## Mg2GaCu3 in R-3m, (10-11) surface
ML-PBEsol results
γ$_{surf}$: 1.39 J/m^2

## BaSiWO$_{6}$ in P312, (0001) surface
ML-r²SCAN results
γ$_{surf}$: 0.74 J/m^2